Compound & Method & Remark & CBO (second layer relative to the first layer) [eV] \\
\hline
Mg0.0625Cd0.125Zn0.8125O/Al0.3125Ga0.6875Sb on GaN(0001) & ML-HSE06 + spin-orbit coupling & this method failed a lab check & 0.42 \\